Surrogate-model predictions

alpha-GaN, Zr-on-Ga substitution directly beside an interstitial O atom; estimated HSE06; binding energy (positive if they attract) (Zr_Ga(+1) + O_i(0) → Zr_Ga–O_i(+1)) 0.61 eV
bixbyite In2O3 (Ia-3), As on O's site next to N on O's site; surrogate HSE06; binding energy evaluated at mid-gap 2.39 eV
Si2N2O (Cmc21), nearest-neighbour pair of Ga at a site normally held by N and B occupying one Si site; ML-predicted HSE06; pair binding energy at total charge -2 -0.35 eV
alpha-Al2O3 (R-3c), nearest-neighbour configuration of Sn occupying one Al site and Cl occupying one O site; surrogate HSE06; binding energy (positive if they attract) (Cl_O(+1) + Sn_Al(+1) → Cl_O–Sn_Al(+2)) -0.41 eV
bixbyite Sc2O3, Co at an interstitial site in the first coordination shell of an interstitial Co atom; surrogate HSE06; charge-conserving binding energy for Co_i(0) + Co_i(+1) → Co_i–Co_i(+1) 0.4 eV
Si-I, chromium atom at an interstitial site beside a Pt_Si substitution; ML-predicted HSE06; energy lowering upon pairing, Pt_Si(-1) + Cr_i(+1) → Pt_Si–Cr_i(0) 1.33 eV
zinc-blende GaAs, boron in place of one gallium atom paired with substitutional molybdenum on the gallium sublattice; ML-predicted HSE06; binding energy for B_Ga(0) + Mo_Ga(+2) → B_Ga–Mo_Ga(+2) -0.04 eV
zinc-blende AlAs (F-43m), nearest-neighbor pair of a Sn atom occupying an Al site and a P atom occupying an Al site; estimated HSE06; binding energy (Fermi level at the valence band's top) -0.66 eV